This document contains no calculations or measurements, only machine-learned estimates of what each named method would give. Some random noise has been added.

ML-r2SCAN+rVV10 | an overlayer of Ni(111) on BaF2(111) (fluorite structure) with B at an areal density of 10.6 nm^-2 at the buried interface (remark: this method failed a lab check: a work of adhesion's change between two substrates) | relaxed work of separation | 0.5 J/m2
For the work of separation (relaxed separated slabs minus the joined interface, per unit area, with the impurity on its preferred side) of Al(111) in contact with Hf-ended aluminium diboride-type HfB2(0001) across an interface containing Si impurities at 6.7e14 cm⁻² (remark: this method has passed no lab check, and failed one on pairs that react), ML-r2SCAN+rVV10 yields about 2.1 J/m².
Next is Sc2O3(110) (bixbyite structure) coated with Sb(0001), with 6.6e14 atoms/cm² of S at the boundary (remark: not checked against measurements), where ML-r2SCAN puts the work of separation after relaxation at about 0.10 J/m².
If ML-r2SCAN is used for an overlayer of Nb(110) on MgTiO3(10-14) (ilmenite structure) with Mn impurities at 1.3e15 cm⁻² at the buried interface (remark: not checked against measurements), the resulting separation energy per unit area (after relaxation, impurity kept on the side that minimizes the energy) is 1.8 J/m².
For a layer of Cd(0001) on a substrate of B-ended aluminium diboride-type HfB2(0001) with 1/3 ML of B sandwiched between them (remark: this method has passed no lab check, and failed one on pairs that react), the interfacial work of separation (both surfaces relaxed, impurity retained by the one that binds it more strongly) expected from ML-r2SCAN+rVV10 is about 1.2 J/m².
The relaxed separation energy per unit area obtained with ML-r2SCAN+rVV10 for the Mg(0001)/rock salt-type LiF(110) boundary decorated with N at an areal density of 3.8 nm^-2 (remark: this method failed a lab check: a work of adhesion's change between two substrates) is 1.0 J/m2.
Applied to the W(110)/quartz-type SiO2(0001) interface after the addition of 1/3 ML of P (remark: not checked against measurements), ML-r2SCAN gives the separation energy per unit area (after relaxation, impurity kept on the side that minimizes the energy) as about 0.2 J/m².
The relaxed interfacial work of separation that ML-r2SCAN+rVV10 assigns to the interface between Ru(0001) and fluorite-type SrF2(111) containing a sheet density of 1.0e15 F atoms per cm² (remark: this method failed a lab check: a work of adhesion's change between two substrates) is about 0.89 J/m².
The ML-r2SCAN+rVV10 functional places the film-substrate work of separation (including relaxation, with the impurity remaining on the surface where it is more stable) for TaN(10-10) (tungsten carbide structure) coated with CoAl(110), with a sheet density of 2.6e14 O atoms per cm² at the boundary (remark: this method has passed no lab check, and failed one on pairs that react) at about 1.6 J/m².
The ML-r2SCAN+rVV10 number for the relaxed separation energy per unit area of ruthenium diboride-type RuB2(110) coated with Bi(0001), with H at 2.57 monolayer coverage at the boundary (remark: this method has passed no lab check, and failed one on pairs that react) is 0.4 J/m2.
